Estimates from a network trained on simulations for real and hypothetical materials (not first-principles results).

glassy aluminum silicon calcium oxide (Si/(Al+Si+Ca) = 0.13, Ca/(Al+Si+Ca) = 0.03) was studied in ML-r2SCAN+rVV10 (remark: a learned potential made the glass), where its mass density (ρ) equals 3.04 g/cc.